Estimates, from a fitted model

Each compound, then its ML-estimated unit-cell parameter c [Å]
ErCuSn (space group P6₃mc), 7.18
Mn0.81Co0.19Sb2O4 (space group P42/mbc), 6.64
Fe₀.₉₇Ni₀.₀₃Se (space group P4/nmm), 6.07
LaCoI (space group P63/mmc), 11.34
TiPSe (space group P-62m), 5.65
Y₀.₈₇Nb₀.₁₃Fe₂ (space group P6₃/mmc), 9.48
SrLi₂V₄O₁₂ (space group P4/mmm), 7.08
GdGa₃Au₂ (space group P6/mmm), 6.11
Si2PtPd2 (space group I4/mmm), 6.91
SrGaGeH (space group P3m1), 4.442
Nd2Zr3W9O36 (space group R-3c), 13.15
Sr₃Fe₃SbGe₂O₁₄ (space group P321), 5.14
ZrP₁.₃₄S₀.₆₆ (space group P4/nmm), 8.27
Cu₃Bi₉B₅ (space group P-62m), 7.92
Al0.52Ge0.01Si2.43Ti5.04 (space group P63/mcm), 5.39
YNdV₂O₈ (space group I4₁/amd), 6.41